Approximate values from a learned model (not first-principles results):

With ML-r2SCAN+rVV10, we obtain for amorphous Se68H32 at 1.951 g/cm³ (remark: a learned potential made the glass) a Young's modulus (Y) of 19 GPa.

With ML-r2SCAN+rVV10, we obtain for non-crystalline Mo0.37Te0.31Se0.32 (remark: a learned potential made the glass) a Young's modulus (Y) of 40 GPa.

Calculations on amorphous La85Hf11Ta4 oxide with ML-r2SCAN+rVV10 (remark: a learned potential made the glass) yield a Young's modulus (Y) of 84 GPa.

Calculations on non-crystalline AlHfSiOxNy (Al:Hf:Si = 62:20:18, O:N = 93:7) with ML-r2SCAN+rVV10 (remark: a learned potential made the glass) yield a Young's modulus (Y) of 143 GPa.

Calculations on amorphous Si28Sb39Se33 with ML-r2SCAN+rVV10 (remark: a learned potential made the glass) yield a Young's modulus (Y) of 28 GPa.

Calculations on non-crystalline Ge0.75Si0.25O2 with ML-r2SCAN+rVV10 (remark: a learned potential made the glass) yield a Young's modulus (Y) of 48 GPa.

Calculations on non-crystalline ZrLaHfOxNy (Zr:La:Hf = 37:36:27, O:N = 80:20) with ML-r2SCAN+rVV10 (remark: a learned potential made the glass) yield a Young's modulus (Y) of 113 GPa.

Calculations on non-crystalline TeOxNy (O:N = 71:29) with ML-r2SCAN+rVV10 (remark: a learned potential made the glass) yield a Young's modulus (Y) of 45 GPa.

Calculations on a-W0.65Al0.35 with ML-r²SCAN (remark: a learned potential made the glass; the modulus is about 15% above a fully relaxed glass's) yield a Young's modulus (Y) of 201 GPa.

Calculations on non-crystalline AlPbSiCaOxNy (Al:Pb:Si:Ca = 41:24:22:13, O:N = 82:18) with ML-r2SCAN+rVV10 (remark: a learned potential made the glass) yield a Young's modulus (Y) of 83 GPa.

With ML-r2SCAN+rVV10, we obtain for non-crystalline In0.54Mg0.21W0.14Sn0.11O1.66 (remark: a learned potential made the glass) a Young's modulus (Y) of 102 GPa.

With ML-r2SCAN+rVV10, we obtain for non-crystalline B0.62Al0.29Zr0.09O1.545 (remark: a learned potential made the glass) a Young's modulus (Y) of 65 GPa.

With ML-r²SCAN, we obtain for a-Ni–Si (75 at.% Ni and 25 at.% Si) (remark: a learned potential made the glass; the modulus is about 15% above a fully relaxed glass's) a Young's modulus (Y) of 129 GPa.

With ML-r2SCAN+rVV10, we obtain for non-crystalline Si0.34Sb0.53Se0.13 (remark: a learned potential made the glass) a Young's modulus (Y) of 42 GPa.

Calculations on non-crystalline Al0.42Ta0.34Sr0.24O1.72 with ML-r2SCAN+rVV10 (remark: a learned potential made the glass) yield a Young's modulus (Y) of 88 GPa.

With ML-r2SCAN+rVV10, we obtain for non-crystalline YLaOxNy (Y:La = 69:31, O:N = 95:5) (remark: a learned potential made the glass) a Young's modulus (Y) of 95 GPa.